## SbSi3/ZrO2, with 7 interfacial O atoms per nm²
ML-r2SCAN meta-GGA results
remark: a learned potential made the glass
work per unit area to separate the interface without relaxation: 2.81 J/m²

## W3La/HfSiO4
ML-r2SCAN meta-GGA results
remark: a learned potential made the glass
work per unit area to separate the interface without relaxation: 1.95 J/m²

## Re3Ti/HfSiO4
ML-r2SCAN meta-GGA results
remark: a learned potential made the glass
work per unit area to separate the interface without relaxation: 2.23 J/m²

## NbRu/SiO2
ML-r2SCAN meta-GGA results
remark: a learned potential made the glass
work per unit area to separate the interface without relaxation: 1.66 J/m²

## crystalline MoTiN2/HfO2
ML-r2SCAN meta-GGA results
remark: a learned potential made the glass
work per unit area to separate the interface without relaxation: 1.99 J/m²

## largely disordered La3Pt on amorphous HfO2
ML-r2SCAN meta-GGA results
remark: a learned potential made the glass
work per unit area to separate the interface without relaxation: 3.60 J/m²

## crystalline Hf3W/ZrO2
ML-r2SCAN meta-GGA results
remark: a learned potential made the glass
work per unit area to separate the interface without relaxation: 4.47 J/m²

## crystalline Ta3YN4 on amorphous ZrO2 with 2 O/nm² between them
ML-r2SCAN meta-GGA results
remark: a learned potential made the glass
work per unit area to separate the interface without relaxation: 3.76 J/m²